Estimates for ideal, clean interfaces

{"compound": "RuAl(110)/ZrSi2(001) stack", "method": "ML-r²SCAN+rVV10", "remark": "this method has passed no lab check, and failed one on pairs that react", "work of separation [J/m²]": 3.72}
{"compound": "cubic Na(110) on tetragonal SrNb4O6(001)", "method": "ML-r²SCAN+rVV10", "work of separation [J/m²]": 1.05}
{"compound": "orthorhombic Bi2SiO5(100) on tetragonal BaTiO3(210)", "method": "ML-r²SCAN+rVV10", "work of separation [J/m²]": 1.8}
{"compound": "orthorhombic GeSe(100) on orthorhombic BiCuS2(001)", "method": "ML-r²SCAN+rVV10", "work of separation [J/m²]": 0.4}
{"compound": "P63/mmc Ru(10-11) on Fm-3m Ir2P(110)", "method": "ML-r²SCAN+rVV10", "work of separation [J/m²]": 4.81}
{"compound": "hexagonal Hf2S(10-10) on cubic Nb(110)", "method": "ML-r²SCAN+rVV10", "work of separation [J/m²]": 3.12}
{"compound": "trigonal CaMg2N2(10-11) on orthorhombic Ba2ZnSb2(010)", "method": "ML-r²SCAN+rVV10", "work of separation [J/m²]": 0.51}
{"compound": "SiO2(100) (P4_12_12) on cubic BeS(110)", "method": "ML-r²SCAN+rVV10", "work of separation [J/m²]": 2.14}
{"compound": "orthorhombic CuSe2(101) on cubic Cs(100)", "method": "ML-r²SCAN+rVV10", "work of separation [J/m²]": 1.42}
{"compound": "Ta(110) on PdCoO2(01−12) (delafossite structure)", "method": "ML-r²SCAN+rVV10", "remark": "this method has passed no lab check, and failed one on pairs that react", "work of separation [J/m²]": 3.93}
{"compound": "Pm-3n Nb3Pt(100) on P4/mmm MnAl(001)", "method": "ML-r²SCAN+rVV10", "work of separation [J/m²]": 4.37}
{"compound": "rhombohedral PtTe(0001) on monoclinic Lu2Si2O7(110)", "method": "ML-r²SCAN+rVV10", "remark": "this method failed a lab check: work of separation", "work of separation [J/m²]": 0.47}
{"compound": "orthorhombic ScGe(111) on orthorhombic WP2(021)", "method": "ML-r²SCAN+rVV10", "work of separation [J/m²]": 1.8}
{"compound": "tetragonal Pt3Ge(112) on cubic NiAl(110)", "method": "ML-r²SCAN+rVV10", "work of separation [J/m²]": 3.47}
{"compound": "P-62m TaN(10-11) on P6/mmm TaB2(10-11)", "method": "ML-r²SCAN+rVV10", "work of separation [J/m²]": 2.86}
{"compound": "hexagonal ThNi2(0001) on cubic Rb2O(111)", "method": "ML-r²SCAN+rVV10", "remark": "this method failed a lab check: work of separation", "work of separation [J/m²]": 0.65}
{"compound": "orthorhombic KAuO2(011) on cubic Ge(111)", "method": "ML-r²SCAN+rVV10", "work of separation [J/m²]": 1.44}
{"compound": "trigonal Co2AlSi2(11-20) on cubic Au(110)", "method": "ML-r²SCAN+rVV10", "work of separation [J/m²]": 2.61}
{"compound": "cubic RbH(110) on tetragonal Pb2ZrTiO6(100) [perovskite (110)]", "method": "ML-r²SCAN+rVV10", "work of separation [J/m²]": 1.03}
{"compound": "cubic Li2AgSb(100) on tetragonal BaTiO3(100)", "method": "ML-r²SCAN+rVV10", "work of separation [J/m²]": 1.36}
{"compound": "orthorhombic Nb5B6(010) on trigonal IrGe4(10-11)", "method": "ML-r²SCAN+rVV10", "work of separation [J/m²]": 3.63}
{"compound": "cubic Ni(110) on orthorhombic Cu2GeTe3(010)", "method": "ML-r²SCAN+rVV10", "work of separation [J/m²]": 2.4}
{"compound": "orthorhombic V3B4(001) on cubic ScPt3(100)", "method": "ML-r²SCAN+rVV10", "work of separation [J/m²]": 4.8}
{"compound": "hexagonal La(0001) on orthorhombic Y4C5(110)", "method": "ML-r²SCAN+rVV10", "work of separation [J/m²]": 2.05}
{"compound": "Co(0001) on YSi(111) (CrB structure)", "method": "ML-r²SCAN+rVV10", "remark": "this method has passed no lab check, and failed one on pairs that react", "work of separation [J/m²]": 3.08}
{"compound": "cubic Pt(111) on tetragonal Cu2ZnSiTe4(110)", "method": "ML-r²SCAN+rVV10", "remark": "this method failed a lab check: work of separation", "work of separation [J/m²]": 1.49}
{"compound": "tetragonal CuMnAs(100) on rhombohedral Y2C(10-14)", "method": "ML-r²SCAN+rVV10", "work of separation [J/m²]": 2.13}
{"compound": "Pnma YF3(010) on I4/mmm Ba2ZnN2(001)", "method": "ML-r²SCAN+rVV10", "work of separation [J/m²]": 0.51}
{"compound": "cubic PaIr3(111) on hexagonal NbN(10-10)", "method": "ML-r²SCAN+rVV10", "work of separation [J/m²]": 2.85}
{"compound": "orthorhombic Y3Ge5(001) on cubic Ag(100)", "method": "ML-r²SCAN+rVV10", "work of separation [J/m²]": 2.12}
{"compound": "rhombohedral LaCuO3(11-20) on tetragonal Pd4Se(100)", "method": "ML-r²SCAN+rVV10", "work of separation [J/m²]": 2}
{"compound": "4H SiC(11-20) on monoclinic YTaO4(001)", "method": "ML-r²SCAN+rVV10", "work of separation [J/m²]": 2.85}